Estimates, from a fitted model

For each compound: ML-estimated optical dielectric constant; ML-estimated formation enthalpy [eV/atom]; ML-estimated Debye temperature θ_D [kelvin]; ML-estimated highest zone-centre phonon frequency [cm⁻¹]
LaScGa2N4 = 6.4 -1.20 489 728
Y6Cu3Pt2O16 = 4.60 -2.55 404 681
P63mc Ga0.56In0.44N = 5.7 -0.41 493 697
In3Ag3As2P2 = 15.3 -0.15 197 306
BaSn2As2 = 16.6 -0.63 228 193
SrNdRhO4 = 5.1 -2.65 409 642
TaV2Se4 = 15.1 -0.93 260 290
LiNbSnO5 = 4.23 -2.44 480 865
MnBi0.2Al1.8Te4 = 7.8 -0.56 188 326
Cd2Si = 17.5 0.02 273 208
Rb6Al2ZnCdS8 = 3.66 -1.39 203 477
Fe0.9Cu0.1Bi2S4 = 11.5 -0.40 207 331
EuCoO3 = 7.3 -2.42 441 630
KY(MoO4)2 = 3.68 -2.54 321 928
Sm2HgS4 = 6.3 -1.73 213 330
BaK2S4Sn = 4.15 -1.45 206 360
Dy2Pb2O7 = 4.99 -2.34 374 672
P63mc Zn2Mo3Se8 = 10.5 -0.69 259 343
P21/m Pr2Br5 = 4.84 -2.17 166 192
Cr1.94Al0.06O3 = 5.7 -2.38 716 689
P63mc Ba0.76Zn0.24S = 4.90 -2.07 244 301
Pb0.8Si0.2O = 5.1 -1.63 197 832
CaMg2Al0.95In0.05N3 = 4.59 -1.13 638 748
Ba3Fe2W5O17 = 5.3 -2.44 339 843